Surrogate-model predictions

ML-estimated r2SCAN+rVV10 predicts that tetragonal MoSi$_2$(001) covered by hexagonal La$_{10}$Si$_8$O$_3$(10$\bar{1}$0) has an ideal work of separation of 2.3 J/m^2.